Rough figures, taken from calculations and perturbed at random

{"compound": "alumina (Al2O3)", "space_group": "No. 167", "system": "migration of the C interstitial, corundum, doubly negative", "method": "approximate hybrid DFT (HSE06)", "migration barrier (in all three dimensions) [eV]": 2.74}